Machine-learning estimates for materials that may not exist (not calculations)

ML-r2SCAN run on Gd2Pd2Sr (Ibam) finished: ΔEf = -0.62 eV atom⁻¹
ML-r2SCAN+rVV10 run on HoHCl₂ (P6₃/mmc, hexagonal) finished: electron band mass = 1.51 m_e
ML-r2SCAN with HSE06 band edges run on BeCN₂ (Pca2₁, orthorhombic), beryllium-on-nitrogen antisite, defect formation energy minimized over growth conditions (remark: further charges may be stable) finished: formation energy with the Fermi level at midgap = 5.05 eV
ML-DD-RSH-CAM with spin-orbit coupling run on KBiS₂ (potassium bismuth sulfide) (P1, triclinic) finished: predicted E_gap = 2.22 eV
ML-r2SCAN run on a-ZrO₂ with a Tl₃Co overlayer, interfacial oxygen 7 nm⁻² (remark: a learned potential made the glass; this method failed a lab check) finished: effective work function = 4.87 eV
ML-r2SCAN run on amorphous Ni₆₃Zr₂₇W₁₀ (at.%) (remark: a learned potential made the glass) finished: ρ = 9.42 g/cc
an ML model of a learned potential run on amorphous As40Ge20Se37S3 finished: ρ = 4.30 g/cc
an ML model of a dielectric-dependent hybrid with spin–orbit coupling run on BaHf0.5Ti0.5O3/Ba0.5Ca0.5HfO3 on PbHfO3(001) (remark: this method failed a lab check) finished: conduction band lineup (Ba₀.₅Ca₀.₅HfO₃ measured from BaHf₀.₅Ti₀.₅O₃) = 1.45 eV
ML-r2SCAN run on CoNi₆Ga (Fmmm, orthorhombic), Ni/Co site exchange, charge: 0 finished: defect formation energy E_form of a closely spaced antisite pair = -0.06 eV
an ML model of the study of adsorption in HSE06 (starting from r2SCAN's structures) run on ZnNi₂Pt₃(131) slab (Cmmm, orthorhombic) finished: E_ads(O) from HSE06 = 0.72 eV
ML-r2SCAN+rVV10 with HSE06 band edges run on I-42d CuGaSe2(110) on I41/a SrWO4(101) finished: valence band lineup (CuGaSe₂ measured from SrWO₄) = 2.88 eV
an ML model of a dielectric-dependent hybrid with spin–orbit coupling run on β-Ga₂O₃/β-(AlₓGa₁₋ₓ)₂O₃ (x = 0.625) heterostructure, coherently strained to (001)-oriented β-Al₀.₅In₀.₅GaO₃ (remark: this method failed a lab check) finished: valence band lineup (β-Ga₂O₃ measured from β-Al₁.₂₅Ga₀.₇₅O₃) = 0.20 eV